Predictions of a model fitted to DFT for real and hypothetical materials (not calculations).

crystal, space group, functional, shear modulus of elasticity [GPa]
intermetallic PrSr3Cu, Pm-3m, ML-r2SCAN meta-GGA, 11.5
sodium bismuth telluride (NaBiTe2), C2/c, ML-r2SCAN meta-GGA, 15.8